According to ML-DFT (r2SCAN), orthorhombic Ca3Al2Fe2O9 (F222) has a frequency of the most intense IR-active phonon of 574 cm⁻¹.

According to ML-r²SCAN+rVV10, hexagonal Y3InTe4As2Se3 (P6_3/mmc) has a Young's modulus of 47.0 GPa.

At the ML-DFT (r2SCAN) level, hexagonal PdB3 (P-6m2) shows a stiffness matrix element C12 of 166 GPa.

According to ML-r²SCAN+rVV10, monoclinic La6SiV2S3 (C2/m) has a universal elastic anisotropy index of 1.01.